Task: estimate the ML-r2SCAN meta-GGA result for CaScHf2N4 [Imma].
Answer: bulk elastic modulus 217 GPa

Task: estimate the ML-RPBE result for the (10-2) face of Cr4CoNi2CuSn4 [P21/m].
Answer: adsorption energy of atomic hydrogen at the GGA-RPBE level -0.55 eV

Task: estimate the ML-r2SCAN+rVV10 result for amorphous Ge13As27Sb7Se53 (remark: a learned potential made the glass).
Answer: density 4.50 g/cm3

Q: What does ML-HSE06 hybrid DFT give for Ag on Cd's site in RbCdCl3 [Pnma] (remark: further charges may be stable)?
A: The (-1/0) charge transition level above the VBM is 1.76 eV.

Q: What does ML-HSE06 on a learned potential's paths give for migration of the Ge vacancy in GeV2O6 [C2/c] (ion charge: 2, path: the easiest)?
A: The activation energy for migration is 1.55 eV.

Q: What does ML-r2SCAN meta-GGA give for YNbO4 [C2/c]?
A: The average linear thermal expansivity at T = 300 K is 10.1 ×10⁻⁶ K⁻¹.

Task: estimate the ML-r2SCAN+rVV10 with HSE06 band edges result for a RhTe2 contact to SnS monolayer (remark: this method failed a lab check).
Answer: barrier height ΦBn 1.53 eV

Task: estimate the ML-r2SCAN+rVV10 with HSE06 band edges result for a tetragonal MoO2 (001) contact on LaSeF (0001) (remark: this method failed a lab check).
Answer: barrier height ΦBn 0.59 eV

Task: estimate the ML-HSE06+SOC result for an AlAs0.5625P0.4375/Zn0.5625Cd0.4375S heterostructure, coherently strained to (110)-oriented GaAs (remark: this method failed a lab check).
Answer: conduction band discontinuity ΔEc (positive if higher in the second layer) -0.40 eV

Q: What does ML-r2SCAN meta-GGA give for TiAu4Al [C2/m]?
A: The predicted band gap is 0.00 eV.

Q: What does ML-r2SCAN with hybrid band edges give for an amorphous Al0.7Zr0.3O1.2N0.3/MoS2 monolayer stack (remark: a learned potential made the glass; this method failed a lab check)?
A: The conduction band offset (insulator relative to the semiconductor) is 1.92 eV.

Q: What does ML-r2SCAN meta-GGA give for the (110) surface of Fe2CrPt [Fm-3m]?
A: The r2SCAN-calculated oxygen adsorption energy ΔE_O is -1.40 eV.

Task: estimate the ML-r2SCAN+rVV10 result for PtAs2 (100) grown on Li2ZrF6 (10-10) (remark: this method failed a lab check).
Answer: ideal work of separation (W_sep) 0.23 J m-2

Task: estimate the ML-r2SCAN meta-GGA result for Mo3Co2SiC [I41/a].
Answer: shear modulus of elasticity 137 GPa

Task: estimate the ML-r2SCAN+rVV10 result for V2CS2 [R-3m].
Answer: shear modulus of elasticity 47.0 GPa

Task: estimate the ML-r2SCAN meta-GGA result for Bi4CaO8 [P-1].
Answer: average electron effective mass 0.94 m₀

Task: estimate the ML-r2SCAN meta-GGA result for a neutral Pd vacancy in PdAl4 [Cm] (Pd-rich).
Answer: defect formation enthalpy ΔHf 2.77 eV

Q: What does ML-r2SCAN+rVV10 with HSE06 band edges give for a TaTe4 (100) contact on ZnO (11-20) (remark: this method failed a lab check)?
A: The barrier height ΦBn is 0.83 eV.

Q: What does ML-r2SCAN+rVV10 with HSE06 band edges give for monolayer MoSSe (S side down) on TaN(100) (remark: this method failed a lab check)?
A: The barrier height ΦBn is 0.42 eV.

Q: What does ML-r2SCAN+rVV10 give for a-Si-B-P-O (cation ratio Si:B:P = 63:19:18) (remark: a learned potential made the glass)?
A: The density is 2.22 g/cm3.

Task: estimate the ML-HSE06+SOC result for an In0.5Al0.5As/GaAs0.625Sb0.375 heterostructure, coherently strained to (110)-oriented Si0.75Ge0.25 (remark: this method failed a lab check).
Answer: conduction band discontinuity ΔEc (positive if higher in the second layer) 0.12 eV

Q: What does ML-r2SCAN+rVV10 give for the (0001) face of Bi3GaSe6 [R3m]?
A: The valence band maximum below the vacuum level is 5.96 eV.

Q: What does ML-r2SCAN meta-GGA give for amorphous tungsten-hydrogen (26 at.% W and 74 at.% H) (remark: a learned potential made the glass)?
A: The density is 9.48 g/cm3.

Q: What does ML-r2SCAN+rVV10 with HSE06 band edges give for a Fe (110) contact on Na3AgO2 (110) (remark: this method failed a lab check)?
A: The barrier height ΦBn is 0.73 eV.

Task: estimate the ML-r2SCAN meta-GGA result for Ca2Au5Ga4 [Fmmm].
Answer: shear modulus of elasticity 25.4 GPa

Q: What does ML-r2SCAN meta-GGA give for the (001) face of LaAuIn2 [Cmcm]?
A: The work function Φ is 3.86 eV.

Q: What does ML-r2SCAN+D3 give for amorphous gallium-silicon-arsenic-tellurium-selenium (6 at.% Ga, 3 at.% Si, 65 at.% As, 8 at.% Te and 18 at.% Se) (remark: a learned potential made the glass)?
A: The per-atom formation energy is 0.00 eV/atom.

Q: What does ML-r2SCAN+rVV10 with HSE06 band edges give for Fm-3m Rb2S(111) on P63/mmc BN(0001)?
A: The valence band discontinuity ΔEv (positive if higher in the film) is 3.11 eV.

Task: estimate the ML model of the study of adsorption in HSE06 (starting from r2SCAN's structures) result for the (0001) face of Fe3AlGe2 [P6/mmm].
Answer: S adsorption energy (HSE06) -1.85 eV

Q: What does ML-r2SCAN+rVV10 give for amorphous Sr36La33Zr25Mg6 oxide (remark: a learned potential made the glass)?
A: The density is 5.23 g/cm3.

Task: estimate the ML-r2SCAN+rVV10 with HSE06 band edges result for a Ta2AlC (0001) contact on hexagonal BN (0001) (remark: this method failed a lab check).
Answer: barrier height ΦBn 2.33 eV

Q: What does ML-HSE06+SOC give for a Zn0.3125Cd0.6875Se/MgS0.5Se0.5 heterostructure, coherently strained to (001)-oriented Zn0.375Cd0.625Se (remark: this method failed a lab check)?
A: The valence band discontinuity ΔEv (positive if higher in the first layer) is 0.98 eV.